Machine-learning estimates, not calculations

According to ML-r2SCAN+rVV10, I4/mmm Sr$_4$P$_2$O(001) deposited on P6$_3$mc CdSe(10$\bar{1}$0) has a work of separation of 0.99 J/m².
At the ML-r2SCAN+rVV10 level, Cmcm CaAg(010) on Fm-3m Mg2Si(111) (remark: this method failed a lab check: work of separation) shows a work of separation of 1.11 J/m².
According to ML-r2SCAN+rVV10, P-3m1 CaMg2N2(0001) on R-3m Sb2Te2Se(0001) has a work of separation of 0.43 J/m².
At the ML-r2SCAN+rVV10 level, Pm$\bar{3}$m YZn(100) deposited on I$\bar{4}$2d SiO$_2$(001) (remark: this method failed a lab check: work of separation) shows a work of separation of 3.35 J/m².
According to ML-r2SCAN+rVV10, C2/m NbAs$_2$(20$\bar{1}$) deposited on Pm$\bar{3}$m TbHg(100) has a work of separation of 2.94 J/m².
At the ML-r2SCAN+rVV10 level, In(101) on IrO2(101) (rutile structure) (remark: this method has passed no lab check, and failed one on pairs that react) shows a work of separation of 2.32 J/m².
According to ML-r2SCAN+rVV10, P63/mcm Y5Ge3(0001) on P63/mmc C(0001) has a work of separation of 1.04 J/m².
At the ML-r2SCAN+rVV10 level, Im$\bar{3}$m V(110) deposited on I4/mmm La$_2$O$_2$Te(102) (remark: this method failed a lab check: work of separation) shows a work of separation of 1.55 J/m².
At the ML-r2SCAN+rVV10 level, Fm-3m RbBr(100) on Fm-3m CaO(100) shows a work of separation of 0.32 J/m².
According to ML-r2SCAN+rVV10, Pm-3m AuZn(100) on Fddd TiSi2(010) has a work of separation of 2.39 J/m².
According to ML-r2SCAN+rVV10, Pm$\bar{3}$m TiIr$_3$(111) deposited on Pm$\bar{3}$m NbRh$_3$(111) has a work of separation of 6.04 J/m².
According to ML-r2SCAN+rVV10, I4/mmm Sr3Ti2O7(001) on I-4 ZnGa2Se4(100) has a work of separation of 0.27 J/m².